Estimated by a model fitted to DFT

Q: What does surrogate r2SCAN+rVV10 give for cubic Pd<sub>3</sub>Sn (110) on top of tetragonal AlInAs<sub>2</sub> (112) [zincblende (110)] (remark: this method failed a lab check: work of separation)?
A: The work of separation is 2.29 J/m².

Q: What does surrogate r2SCAN+rVV10 give for tetragonal MoSi<sub>2</sub> (110) on top of cubic CoAl (110)?
A: The work of separation is 4.22 J/m².